At the ML-r2SCAN+rVV10 level, BaSnTeSe in Pmm2 shows a universal elastic anisotropy index of 2.26.

According to ML-r2SCAN+rVV10, BiSc5Se4 in Immm has a universal elastic anisotropy index of 1.59.